Rough figures, taken from calculations and perturbed at random

| crystal | system | theory | remark | result |
|---|---|---|---|---|
| m-HfO2 | F_O-V_O pair | approximate HSE06 | - | pair binding energy for a Fermi level at mid-gap -0.23 eV |
| Hf0.5Zr0.5O2 in hafnia's polar orthorhombic form, with Hf and Zr in alternate (001) planes | Al at a site normally held by Hf as a nearest neighbour of a single W atom replacing Hf | approximate HSE06 | some electrons of Al_Hf–W_Hf(-5) may be the host's own; Al_Hf–W_Hf(-5) may not be converged; some electrons of W_Hf(-6) may be the host's own; W_Hf(-6) may not be converged; the host may rearrange around W_Hf(-6) | pair binding energy for a Fermi level at the conduction band's bottom 0.04 eV |
| sapphire (Al2O3) | Cl-on-O substitution next to Ge at a site normally held by Al | approximate HSE06 | - | binding energy (positive if they attract) (Cl_O(+1) + Ge_Al(-1) → Cl_O–Ge_Al(0)) 1.1 eV |
| monoclinic ZrO2 | Y at a site normally held by Zr and Y at a site normally held by Zr side by side | approximate HSE06 | the host may rearrange around Y_Zr–Y_Zr(+2); the host may rearrange around Y_Zr(+1) | pair binding energy (Y_Zr(+1) + Y_Zr(+1) → Y_Zr–Y_Zr(+2)) 1.11 eV |
| 4H-SiC | B occupying one C site in the first coordination shell of Sc on the Si sublattice | approximate HSE06 | B_C–Sc_Si can rearrange into a lower defect | thermodynamic -1/-2 level above the valence band 2.25 eV |